Learned estimates of DFT results for materials that may not exist:

ML-r²SCAN run on Li3SiSb [R-3m, #166], (0001)-oriented surface finished: ionization potential (IP) = 3.01 eV